| Crystal | Symmetry | System | Theory | Ionization energy [eV] |
|---|---|---|---|---|
| WMoS4 | Pc | (010) surface, from the bulk band edges | ML-HSE06 hybrid DFT | 5.59 |